Within ML-r2SCAN with HSE06 band edges, substitutional erbium on the yttrium site (Er_Y) in Y2GeO5 (P21/c) (Δμ at the growth limit of lowest defect ΔHf) (remark: further charges may be stable) is found to have a defect formation energy E^f for a mid-gap Fermi level of 0.1 eV. Within an ML model of a learned potential, amorphous Si51W39Y10 oxide is found to have a volumetric mass density of 3.6 g/cm^3. Fm-3m Al(111) on Pnma YScO3(110) was studied in ML-r2SCAN+rVV10 (remark: this method failed a lab check), where its work of separation W_sep equals 1.3 J m-2. Substitutional antimony on the germanium site (Sb_Ge) in BaGa2Ge2O8 (P21/c) was studied in ML-r2SCAN with HSE06 band edges (remark: further charges may be stable), where its charge-state transition level (0/+1) referenced to the VBM equals 3.6 eV. Within ML-r2SCAN+rVV10, amorphous Zr68Mo32 oxide (remark: a learned potential made the glass) is found to have a volumetric mass density of 5.4 g/cm^3. amorphous Si0.6Al0.22Sc0.18O1.643N0.105 was studied in an ML model of a learned potential, where its volumetric mass density equals 2.6 g/cm^3. Within ML-r2SCAN with HSE06 band edges, a magnesium antisite on the sulfur site (Mg_S) in MgV2Mo2S8 (Imm2) (remark: further charges may be stable) is found to have an acceptor ionization energy (-1/0) of 1.1 eV. Within ML-r2SCAN, quasi-harmonic to first order, Ba5La5CuNi4O20 (P1) is found to have a mean linear thermal expansion coefficient at 300 K from r2SCAN of 12 ppm/K.